Every entry in this file is a machine-learned estimate of what the listed functional would return, not a calculated or measured result. Some random noise has been added.

We report the surrogate HSE06 defect-pair binding energy for a single F adatom and Sn at a site normally held by W on neighbouring sites in monolayer WS2 (remark: all defects neutral) as 1.2 eV.
This section concerns bixbyite Y2O3 containing a single S atom replacing O and interstitial Pd as nearest neighbours (remark: all defects neutral), whose defect-defect binding energy in surrogate HSE06 is 1.3 eV.
Using surrogate HSE06, we find that the defect-pair binding energy (all species neutral, positive for attraction) for a complex of Ni occupying one Ge site and the W interstitial at nearest-neighbour separation in GeO2 (P3121) is 7.11 eV.
The entry for an extra B atom between lattice sites in the first coordination shell of the B interstitial in GaAs records the surrogate HSE06 association energy (energy released on pairing, with all species neutral) as about 2.21 eV.
For a system consisting of the first-neighbour pair formed by one Ti atom in an interstitial position and a single Si atom replacing Ge in quartz-type GeO2 (remark: all defects neutral), the surrogate HSE06 pair binding energy is about -0.74 eV.
Turning to the Zr-on-Zn substitution and a single Zn vacancy side by side in zinc-blende ZnTe, the surrogate HSE06 binding energy (neutral pair relative to its separate neutral parts, positive if bound) amounts to 2.73 eV.
Going by surrogate HSE06, the pairing energy (isolated neutral defects minus neutral pair, positive if bound) for a complex of an extra Na atom on the monolayer and a single Fe adatom at nearest-neighbour separation in monolayer MoS2 should be 1.2 eV.
